These calculated values have been blurred a little, so none is exact

Calculations on vanadium at the Si position paired with Be at the Si position in 4H-silicon carbide with approximate HSE06 yield a pair binding energy ((Be(Si)-vanadium(Si))⁰ formed from Be(Si)⁻ + vanadium(Si)⁺, > 0 is attractive) of 0.67 eV.
With approximate HSE06, we obtain for the 1NN complex of substitutional Mg on the Hf site with substitutional Mg on the Hf site in Hf0.5Zr0.5O2 in hafnia's polar orthorhombic form, with Hf and Zr in alternate (001) planes (remark: the host may rearrange around Mg_Hf–Mg_Hf(0); the host may rearrange around Mg_Hf–Mg_Hf(-2)) a ε(0/-2) − E_V of 1.24 eV.
Calculations on the nearest-neighbour pair of one Zr atom in place of a host Al atom and Mg occupying one Al site in wurtzite AlN with approximate HSE06 yield a binding energy (positive if they attract) (between neutral defects) of 4.98 eV.
Calculations on a complex of a N_O substitution and substitutional nitrogen on the oxygen sublattice in α-quartz SiO2 with approximate HSE06 (remark: the host may rearrange around N_O–N_O(0); N_O–N_O(0) may not be converged) yield a location of ε(+1/0) above the valence band edge of 2.65 eV.